Values estimated by a neural network for possibly hypothetical materials.

With ML-r2SCAN meta-GGA, we obtain for MgCoIr (Imma) a permittivity at 633 nm (ε1) of -5.

Calculations on LiPd$_{6}$As (No. 123) with ML-r2SCAN meta-GGA yield a permittivity at 633 nm (ε1) of -6.

With ML-r2SCAN meta-GGA, we obtain for Zn$_{5}$Ge$_{2}$ (No. 160) a permittivity at 633 nm (ε1) of -3.

Calculations on Pd2Cd9W (P4/mmm) with ML-r2SCAN meta-GGA yield a permittivity at 633 nm (ε1) of -9.

With ML-r2SCAN meta-GGA, we obtain for MnAl$_{2}$Ga$_{2}$FeIr$_{4}$ (No. 6) a permittivity at 633 nm (ε1) of 6.

With ML-r2SCAN meta-GGA, we obtain for YCu3Ag2 (P6/mmm) a permittivity at 633 nm (ε1) of -9.

With ML-r2SCAN meta-GGA, we obtain for Ca$_{2}$Ni$_{2}$P (No. 15) a permittivity at 633 nm (ε1) of 0.

With ML-r2SCAN meta-GGA, we obtain for CuNi$_{4}$Ga (No. 216) a permittivity at 633 nm (ε1) of -10.